Estimates for ideal, clean interfaces

crystal & functional & remark & result \\
\hline
Ni (001) on Ga-terminated Ti2GaC (0001) (211 MAX type) & estimated r²SCAN+rVV10 & this method has passed no lab check, and failed one on pairs that react & reversible work per unit area to separate the interface into two free surfaces 4.39 J m-2 \\
trigonal NiTe2 (0001) deposited on hexagonal WB2 (0001) & estimated r²SCAN+rVV10 & - & work per unit area to separate the interface into two free surfaces 2.58 J m-2 \\
Pm-3m YB6(111) on I4/mcm Ta2Si(112) & estimated r²SCAN+rVV10 & - & work per unit area to separate the interface into two free surfaces 3.37 J m-2 \\
Im-3m Nb(100) on Pm-3m LaZn(110) & estimated r²SCAN+rVV10 & - & work per unit area to separate the interface into two free surfaces 2.78 J m-2 \\